| formula | symmetry | case | method | remark | result |
|---|---|---|---|---|---|
| C15H12CdN4O4 | P-1 | - | ML-r2SCAN+rVV10 | - | estimated band-gap energy 3.12 eV |
| La2P3O12 | #69 | - | ML-r2SCAN+U | - | B0 68 GPa |
| Bi2Cu2FeCr3Na4O12 | #2 | - | ML-r2SCAN+U | - | hole effective mass mp* 8.0 m_0 |
| Al3ZrLi8F21 | #14 | - | ML-DFT (r2SCAN) | - | estimated band-gap energy 7.24 eV |
| TaBiRa2O6 (31-1) | #12 | - | ML-DFT (r2SCAN) | - | ionization potential (IP) 5.37 eV |
| amorphous Zr62Ti16Hf13Y9 oxide | - | - | ML-r2SCAN with HSE06's shift | a learned potential made the glass; this method failed a lab check | estimated Tauc band gap 4.47 eV |
| IrCo5Hf (100) | #227 | - | ML-DFT (r2SCAN) | - | vacuum work function 4.39 eV |
| AlBaSiN3 | #4 | V(N) center | an ML model of the study of a defect (r2SCAN, against HSE06's band edges) | further charges may be stable | formation energy of the defect with the Fermi level at mid-gap, under growth conditions that favour it 1.60 eV |
| Li3ScB2O6 | #14 | - | ML-DFT (r2SCAN) | - | low-frequency dielectric constant 9.2 |
| TiSe3O8 | #206 | Se vacancy diffusion, ion charge: 1, path: the easiest | ML-HSE06 on a learned potential's paths | - | migration barrier Em 1.33 eV |
| amorphous 78.9TiO2–8.1Nb2O5–13HfO2 (mol%) | - | - | ML-r2SCAN with HSE06's shift | a learned potential made the glass; this method failed a lab check | estimated Tauc band gap 4.06 eV |
| Bi2O3(010) [P21/c] grown on AgScO2(0001) [R-3m] | - | - | ML-r2SCAN+rVV10 with HSE06 band edges | - | valence band offset of the film with respect to the substrate -0.69 eV |
| Sc2CF2 | P-3m1 | C vacancy, in the growth that favours it most | ML-r2SCAN+rVV10 with HSE06 band edges | further charges may be stable | E_form (EF at midgap) -0.48 eV |
| CaSnO3 | Pm-3m | O on Sn's site | ML-hybrid DFT (HSE06) | further charges may be stable | E(+1/0) - E_VBM 1.35 eV |
| CaAl2S4 | Cccm | - | ML-DFT (r2SCAN) | without LO-TO splitting | highest phonon wavenumber at q = 0 (without LO–TO splitting) 526 cm⁻¹ |
| amorphous SiO2/HfO2 with an oxide layer of 75% Ra and 25% U | - | - | ML-DFT (r2SCAN) | a learned potential made the glass; this method failed a lab check; the HfO2 is largely crystalline | threshold-voltage change (ΔVTH) -0.772 V |